Surrogate-model predictions

When the complex formed by a Fe atom occupying a Hf lattice site and a vanadium interstitial in monoclinic hafnium oxide is calculated with estimated HSE, the pairing energy ((Fe_Hf–vanadiumᵢ)′′ from Fe_Hf′′ + vanadiumᵢ×, positive if bound) is 0.93 eV.
When the complex formed by a B atom occupying a Ga lattice site and a Li atom occupying a Ga lattice site (B_Ga–Li_Ga) in β-gallium oxide is calculated with surrogate HSE, the pairing energy (neutral defects, positive if bound) is 0.6 eV.
We ran surrogate HSE on B on Zn's site next to interstitial H in zinc-blende ZnS (F-43m) and found that its pairing energy (neutral defects, positive if bound) is 3.2 eV.
When the complex formed by a C atom occupying an O lattice site and a C atom occupying an O lattice site (C_O–C_O) in hexagonal lanthanum oxide is calculated with ML-predicted HSE, the pairing energy (n-type limit, E_F = E_c, positive if bound) is -0.51 eV.
When Sn on Al's site next to interstitial Li in alpha-Al2O3 (R-3c) is calculated with ML-HSE, the pairing energy ((Sn_Al–Liᵢ)•• from Sn_Al• + Liᵢ•, positive if bound) is -0.36 eV.
We ran ML-HSE on Be on Si's site next to a vacancy of Si in β-Si3N4 (P63/m) (remark: shallow levels aren't counted) and found that its (+1/0) defect level above the top of the valence band is 0.27 eV.
When the complex formed by an As atom occupying a N lattice site and a Hf atom occupying an Al lattice site (As_N–Hf_Al) in wurtzite aluminum nitride (#186) is calculated with estimated HSE, the pairing energy ((As_N–Hf_Al)••• from As_N•• + Hf_Al•, positive if bound) is -0.79 eV.
When diffusion of Si-site S via Si vacancies in 3C-silicon carbide (#216) (q=+2) is calculated with estimated r²SCAN, the migration barrier is 6.25 eV.
When the complex formed by a F atom occupying an O lattice site and a Lu atom occupying a Ti lattice site (F_O–Lu_Ti) in rutile titanium dioxide (#136) is calculated with ML-HSE (remark: shallow levels aren't counted), the (0/−1) defect level below the bottom of the conduction band is 0.27 eV.
When diffusion of C-site Cl via C vacancies in diamond-cubic carbon (#227) (q=-1) is calculated with ML-estimated r²SCAN, the migration barrier is 7.38 eV.
When the complex formed by C at a substitutional site and Sb at a substitutional site (C_Ge–Sb_Ge) in germanium-I is calculated with ML-HSE, the pairing energy ((C_Ge–Sb_Ge)× from C_Ge× + Sb_Ge• + e⁻, positive if bound) is 0.06 eV.
When the complex formed by a Ga-on-Sb antisite defect and a Nb atom occupying a Ga lattice site (Ga_Sb–Nb_Ga) in gallium antimonide-I is calculated with ML-predicted HSE, the pairing energy ((Ga_Sb–Nb_Ga)× from Ga_Sb× + Nb_Ga×, positive if bound) is 0.47 eV.
We ran ML-estimated HSE on the complex formed by a Li atom occupying a B lattice site and a Co interstitial (Li_B–Coᵢ) in h-boron nitride and found that its pairing energy (neutral defects, positive if bound) is 6.14 eV.
We ran ML-predicted HSE on the complex formed by a Sc atom occupying a Si lattice site and a Zr atom occupying a Si lattice site (Sc_Si–Zr_Si) in alpha-quartz silica and found that its pairing energy (E_F = E_v + E_g/2, positive if bound) is -0.18 eV.
When the complex formed by a Si atom occupying a Mo lattice site and a Mo monovacancy (Si_Mo–V_Mo) in 2H-molybdenum disulfide (#194) is calculated with ML-estimated HSE, the pairing energy ((Si_Mo–V_Mo)× from Si_Mo× + V_Mo×, positive if bound) is 1.18 eV.
We ran surrogate HSE on the complex formed by a Sc atom occupying a Ga lattice site and a Cu interstitial (Sc_Ga–Cuᵢ) in wurtzite gallium nitride (remark: shallow levels aren't counted) and found that its (+1/−1) defect level above the top of the valence band is 3.08 eV.
When Be on Zr's site next to Cd on Zr's site in monoclinic ZrO2 (P21/c) is calculated with estimated HSE (remark: shallow levels aren't counted), the (−2/−4) defect level above the top of the valence band is 2.05 eV.
We ran estimated HSE on Ge migration by the interstitial mechanism in Y2O3 (Ia-3) (bixbyite, charge -2) and found that its migration barrier is 1.36 eV.
We ran ML-predicted HSE on Si on W's site next to Ta on W's site in 2H-WSe2 (P63/mmc) and found that its pairing energy ((Si_W–Ta_W)′′ from Si_W′ + Ta_W′, positive if bound) is -0.42 eV.
We ran estimated HSE on the complex formed by a La atom occupying a Hf lattice site and a Te atom occupying an O lattice site (La_Hf–Te_O) in monoclinic HZO (#7) (alloy with ordered site occupancy) and found that its pairing energy ((La_Hf–Te_O)••• from La_Hf′ + Te_O••••, positive if bound) is 1.23 eV.
We ran surrogate r²SCAN on Na migration by the vacancy mechanism in CoSi2 (Fm-3m) (fluorite-type, on Co's site, paired with a vacancy of Co) and found that its migration barrier is 2.84 eV.
We ran ML-estimated HSE on Ba on Ge's site next to Zr on Ge's site in rutile GeO2 (P42/mnm) (remark: shallow levels aren't counted) and found that its (0/−1) defect level above the top of the valence band is 1.46 eV.
When the complex formed by a Nb atom occupying an In lattice site and a Mn interstitial (Nb_In–Mnᵢ) in CuAu-I ordered InGaAs₂ (#115) (alloy with ordered site occupancy) is calculated with ML-estimated HSE, the pairing energy ((Nb_In–Mnᵢ)× from Nb_In× + Mnᵢ×, positive if bound) is 0.51 eV.
We ran ML-predicted HSE on C interstitial migration in bixbyite indium oxide (#206) (q=-2) and found that its migration barrier is 2.05 eV.
When Sb interstitial migration in rutile tin dioxide (#136) (q=+1) is calculated with estimated r²SCAN, the migration barrier is 0.89 eV.
We ran estimated HSE on F migration by the vacancy mechanism in AlAs (F-43m) (zinc-blende, on As's site, paired with a vacancy of As, charge -1) and found that its migration barrier is 2.65 eV.
When the complex formed by an In atom occupying a Zn lattice site and a Ta atom occupying a Zn lattice site (In_Zn–Ta_Zn) in zinc-blende ZnSe is calculated with estimated HSE (remark: shallow levels aren't counted), the (+2/+1) defect level above the top of the valence band is 1.89 eV.
When the complex formed by a Be atom occupying an In lattice site and a S atom occupying an O lattice site (Be_In–S_O) in monoclinic IGZO (#10) (alloy with ordered site occupancy) is calculated with surrogate HSE (remark: shallow levels aren't counted), the (+3/+1) defect level above the top of the valence band is 1.22 eV.
When Br migration by the interstitial mechanism in Sc2O3 (Ia-3) (bixbyite, charge -1) is calculated with ML-estimated r²SCAN, the migration barrier is 1.69 eV.
When Ge on Si's site next to interstitial N in Si2N2O (Cmc21) is calculated with ML-HSE, the pairing energy ((Ge_Si–Nᵢ)′ from Ge_Si× + Nᵢ′, positive if bound) is 0.17 eV.
When the complex formed by an Ag atom occupying a Ca lattice site and a N atom occupying a F lattice site (Ag_Ca–N_F) in alpha-calcium fluoride is calculated with estimated HSE (remark: shallow levels aren't counted), the (−1/−2) defect level above the top of the valence band is 4.32 eV.
When the complex formed by a Cd atom occupying a Ga lattice site and a Sb atom occupying a Ga lattice site (Cd_Ga–Sb_Ga) in zinc-blende gallium phosphide (#216) is calculated with estimated HSE, the pairing energy (n-type limit, E_F = E_c, positive if bound) is 0.13 eV.